Machine-learning estimates, not calculations

| crystal | symmetry | case | method | result |
|---|---|---|---|---|
| c-Si | - | 1NN complex of Ag occupying one Si site with one Na atom in an interstitial position | ML-estimated HSE06 | energy released by the reaction Ag_Si(-2) + Na_i(+1) + e⁻ → Ag_Si–Na_i(-2) 1.14 eV |
| SiC | F-43m | Ta in interstitial configuration in the +2 charge state, 3C | ML-HSE06 | diffusion barrier 1.86 eV |